# Machine-learning estimates for real and hypothetical materials (not simulated directly)

With an ML model of a learned potential, we obtain for glassy Sb35Se58Si7 a density ρ of 4.80 g/cc.
Calculations on glassy Sr0.66La0.21Si0.07Y0.06O1.205 with an ML model of a learned potential yield a density ρ of 4.59 g/cc.
Calculations on glassy Si0.73Al0.14Ta0.13O1.995 with an ML model of a learned potential yield a density ρ of 2.86 g/cc.
Calculations on glassy Si0.68Ta0.25Al0.07O2.09 with an ML model of a learned potential yield a density ρ of 3.40 g/cc.
Calculations on glassy La0.58Mg0.29Ti0.13O1.42 with an ML model of a learned potential yield a density ρ of 5.25 g/cc.
Calculations on glassy Si0.7Y0.24Mg0.06OxNy (N/(N+O) = 0.24) with an ML model of a learned potential yield a density ρ of 3.27 g/cc.
Calculations on glassy Ge29Se62Si9 with an ML model of a learned potential yield a density ρ of 4.01 g/cc.
Calculations on glassy Si0.71Ta0.22Ti0.07O2.11 with an ML model of a learned potential yield a density ρ of 3.29 g/cc.
Calculations on glassy Si0.67Hf0.33OxNy (N/(N+O) = 0.09) with an ML model of a learned potential yield a density ρ of 3.66 g/cc.
With an ML model of a learned potential, we obtain for glassy Al0.79Si0.13Mg0.08O1.525 a density ρ of 2.83 g/cc.
Calculations on glassy Y0.38Si0.32Al0.27Sc0.03O1.66 with an ML model of a learned potential yield a density ρ of 3.70 g/cc.
With an ML model of a learned potential, we obtain for amorphous As90Sc10 oxynitride with 32% N a density ρ of 4.05 g/cc.
With an ML model of a learned potential, we obtain for glassy As22Sb15Se63 a density ρ of 4.63 g/cc.
With an ML model of a learned potential, we obtain for glassy Al0.82Mg0.18OxNy (N/(N+O) = 0.18) a density ρ of 2.91 g/cc.
Calculations on glassy Ge14S12Se62Si12 with an ML model of a learned potential yield a density ρ of 3.31 g/cc.
Calculations on glassy Al0.65La0.31Si0.04O1.52 with an ML model of a learned potential yield a density ρ of 4.16 g/cc.
With an ML model of a learned potential, we obtain for glassy Ge0.61Sr0.24Zr0.15OxNy (N/(N+O) = 0.37) a density ρ of 4.39 g/cc.
With an ML model of a learned potential, we obtain for glassy Sr0.39Si0.38Y0.23O1.495 a density ρ of 3.97 g/cc.
Calculations on glassy Si0.67La0.33O1.835 with an ML model of a learned potential yield a density ρ of 3.68 g/cc.
Calculations on glassy Si0.7Y0.21Ta0.09O1.94 with an ML model of a learned potential yield a density ρ of 3.28 g/cc.
Calculations on amorphous Si87Y13 oxynitride with 39% N with an ML model of a learned potential yield a density ρ of 3.00 g/cc.
With an ML model of a learned potential, we obtain for glassy As24Ga18Te58 a density ρ of 5.25 g/cc.
Calculations on glassy As20Ga7Ge6S67 with an ML model of a learned potential yield a density ρ of 2.78 g/cc.
With an ML model of a learned potential, we obtain for amorphous Sb57La29Al14 oxide a density ρ of 4.93 g/cc.
Calculations on glassy Ga0.87Sc0.13O1.5 with an ML model of a learned potential yield a density ρ of 4.24 g/cc.
Calculations on glassy Ga15Ge9Se76 with an ML model of a learned potential yield a density ρ of 4.25 g/cc.
With an ML model of a learned potential, we obtain for glassy Al0.48Si0.21La0.18Ta0.13O1.735 a density ρ of 4.27 g/cc.
Calculations on glassy As22Ge24Se34Si20 with an ML model of a learned potential yield a density ρ of 4.10 g/cc.
Calculations on amorphous Y57Si34Ti9 oxide with an ML model of a learned potential yield a density ρ of 4.20 g/cc.
Calculations on glassy Y0.38Al0.36Si0.26O1.63 with an ML model of a learned potential yield a density ρ of 3.72 g/cc.
With an ML model of a learned potential, we obtain for glassy Sr0.46Al0.26Mg0.18Sc0.1O1.18 a density ρ of 3.80 g/cc.
With an ML model of a learned potential, we obtain for La-doped SiO2 glass (14 cation % La) a density ρ of 2.75 g/cc.